1. intermetallic BaPtIn (P6̄m2), (101̄0) facet: ML-r2SCAN+rVV10 WF 2.93 eV
2. MgCu2-type EuAl₂, (110) facet: ML-r2SCAN WF 3.62 eV
3. intermetallic ScGa₅ (Cmmm), (131) facet: ML-r2SCAN WF 4.16 eV
4. intermetallic ZnW (P2₁/m), (101̄) facet: ML-r2SCAN WF 4.34 eV